Mn7Nb4Al28Fe (P4/mmm) | ML-r2SCAN | width of the hyperbolic region: 0.000 eV
Rh2PtSn4 (R-3m) | ML-r2SCAN | solar-weighted absorptance of an optically thick sample: 40.2 %
In2CuAg (Amm2) | ML-r2SCAN | elastic constant C12: 60 GPa
KGaGeO4 (P63) | ML-r2SCAN + SOC | energy separation of the spin-split conduction bands: 0.0 meV